If I recall correctly, Ru$_{2}$Cr$_{0.25}$Sn$_{0.75}$Ge has an ML-estimated modulus of rigidity of 82 GPa.
- As$_{3}$F$_{21}$Fe$_{2}$: ML-estimated formation enthalpy ~ -2.30 eV/at.
KGdMo2Se8 is known to have a room-temperature ML-estimated volume per atom of 27.3 Å³ per atom.
IIRC the ML-estimated Young's modulus E of C$_{2}$H$_{6}$Ba (P2$_{1}$/c) is around 31.8 GPa.
If I recall correctly, PrTaO$_{4}$ has an ML-estimated room-temperature thermal conductivity of 2.00 W/m·K.
The ML-estimated band gap energy of Lu$_{2}$CuS$_{4}$ equals 1.6 electronvolts.
Furthermore, HfCr$_{3}$O (P$\bar{4}$2$_{1}$m) exhibits an ML-estimated lattice constant c of 10.6 angstroms.
Pb$_{2}$SO displays an ML-estimated E_g of 1.16 eV.